Output of a DFT surrogate:

Ag2HgSiSe3S in Pmn21, temperature: 300 by ML-r2SCAN+rVV10 => average LTC at 300 K excluding isotope scattering, from r2SCAN Boltzmann transport calculations 0.299 W m⁻¹ K⁻¹
zinc indium tin phosphide ZnIn2SnP4 in I-42m, at T = 300 K by ML-r2SCAN+rVV10 => isotopically pure lattice thermal conductivity 42 W m⁻¹ K⁻¹
potassium hafnium oxide K4Hf5O12 in P-3m1, at T = 300 K by ML-DFT (r2SCAN) => isotopically pure lattice thermal conductivity 4.3 W m⁻¹ K⁻¹
calcium zinc oxide Ca3Zn2O5 in P21/m, at T = 300 K by ML-DFT (r2SCAN) => isotopically pure lattice thermal conductivity 4.3 W m⁻¹ K⁻¹
BiRhO3 in Pcca, at 300 K by ML-DFT (r2SCAN) => isotopically pure lattice thermal conductivity 5.8 W m⁻¹ K⁻¹
KAcTlIrSe6 in Pnma, temperature: 300 by ML-r2SCAN+rVV10 => average LTC at 300 K excluding isotope scattering, from r2SCAN Boltzmann transport calculations 0.65 W m⁻¹ K⁻¹
CsLiTa2RuPtO10 in P21/c by ML-DFT (r2SCAN) => average LTC at 300 K excluding isotope scattering, from r2SCAN Boltzmann transport calculations 4.0 W m⁻¹ K⁻¹
MgCuO2 in R-3m by ML-DFT (r2SCAN) => average LTC at 300 K excluding isotope scattering, from r2SCAN Boltzmann transport calculations 22.5 W m⁻¹ K⁻¹
FeSn2(BO3)2 in C2/m, at T = 300 K by ML-r2SCAN+U+rVV10 => isotopically pure lattice thermal conductivity 2.87 W m⁻¹ K⁻¹
lithium thallium mercury sulfide LiTlHg2S4 in I-42m, at T = 300 K by ML-r2SCAN+rVV10 => isotopically pure lattice thermal conductivity 0.73 W m⁻¹ K⁻¹
Rb2ThF6 in P-62m, at 300 K by ML-DFT (r2SCAN) => isotopically pure lattice thermal conductivity 1.79 W m⁻¹ K⁻¹
double perovskite La2ZnTiO6, at T = 300 K by ML-r2SCAN+U => isotopically pure lattice thermal conductivity 3.3 W m⁻¹ K⁻¹
cesium sodium hafnium oxide CsNaHfO3 in Cmcm, at T = 300 K by ML-DFT (r2SCAN) => isotopically pure lattice thermal conductivity 3.9 W m⁻¹ K⁻¹
KNp(SO4)2 in P-1, at T = 300 K by ML-DFT (r2SCAN) => isotopically pure lattice thermal conductivity 1.23 W m⁻¹ K⁻¹
Li2InGa2Ge2As in P3m1, temperature: 300 by ML-r2SCAN+rVV10 => average LTC at 300 K excluding isotope scattering, from r2SCAN Boltzmann transport calculations 4.8 W m⁻¹ K⁻¹
Sr3Zr2O7 in Im-3m by ML-DFT (r2SCAN) => average LTC at 300 K excluding isotope scattering, from r2SCAN Boltzmann transport calculations 2.35 W m⁻¹ K⁻¹
Fe(O2)F2 in P-1, at T = 300 K by ML-r2SCAN+U+rVV10 => isotopically pure lattice thermal conductivity 2.82 W m⁻¹ K⁻¹
KMg12O10F5 in P4/mmm, at T = 300 K by ML-DFT (r2SCAN) => isotopically pure lattice thermal conductivity 11.4 W m⁻¹ K⁻¹
Mg4BeSi2Ge2Se13 in I-4, at 300 K by ML-r2SCAN+rVV10 => isotopically pure lattice thermal conductivity 3.7 W m⁻¹ K⁻¹
calcium lutetium silver telluride CaLuAgTe3 in Pnma, temperature: 300 by ML-r2SCAN+rVV10 => average LTC at 300 K excluding isotope scattering, from r2SCAN Boltzmann transport calculations 0.84 W m⁻¹ K⁻¹
strontium neodymium oxide SrNd2O4 in Fd-3m by ML-DFT (r2SCAN) => average LTC at 300 K excluding isotope scattering, from r2SCAN Boltzmann transport calculations 10.9 W m⁻¹ K⁻¹
scandium aluminum nitride Sc3AlN4 in P-43m by ML-DFT (r2SCAN) => average LTC at 300 K excluding isotope scattering, from r2SCAN Boltzmann transport calculations 49 W m⁻¹ K⁻¹
CsScSiS4 in P21/m, at T = 300 K by ML-r2SCAN+rVV10 => isotopically pure lattice thermal conductivity 1.44 W m⁻¹ K⁻¹
potassium chromium telluride KCr3Te3 in P63/m, at T = 300 K by ML-DFT (r2SCAN) => isotopically pure lattice thermal conductivity 1.41 W m⁻¹ K⁻¹
Li3Mg30Al2Ga3Ag2O40 in P21/c, at 300 K by ML-DFT (r2SCAN) => isotopically pure lattice thermal conductivity 8.9 W m⁻¹ K⁻¹
Re4AsO8Br2 in P-1, temperature: 300 by ML-r2SCAN+rVV10 => average LTC at 300 K excluding isotope scattering, from r2SCAN Boltzmann transport calculations 4.2 W m⁻¹ K⁻¹
manganese beryllium silicide Mn2BeSi3 in P4mm, temperature: 300 by ML-DFT (r2SCAN) => average LTC at 300 K excluding isotope scattering, from r2SCAN Boltzmann transport calculations 28.9 W m⁻¹ K⁻¹
gadolinium vanadium oxide Gd3VO6 in Cmc21, at T = 300 K by ML-r2SCAN+U => isotopically pure lattice thermal conductivity 4.3 W m⁻¹ K⁻¹
CsBi5S8 in C2/m by ML-r2SCAN+rVV10 => average LTC at 300 K excluding isotope scattering, from r2SCAN Boltzmann transport calculations 0.67 W m⁻¹ K⁻¹
TlCCl3 in Pnma, at T = 300 K by ML-r2SCAN+U+rVV10 => isotopically pure lattice thermal conductivity 0.49 W m⁻¹ K⁻¹
Sr5Ga6O14 in Cmc21, at 300 K by ML-DFT (r2SCAN) => isotopically pure lattice thermal conductivity 1.83 W m⁻¹ K⁻¹
dysprosium magnesium aluminum carbide DyMg6Al3C12 in P4/mbm by ML-DFT (r2SCAN) => average LTC at 300 K excluding isotope scattering, from r2SCAN Boltzmann transport calculations 6.7 W m⁻¹ K⁻¹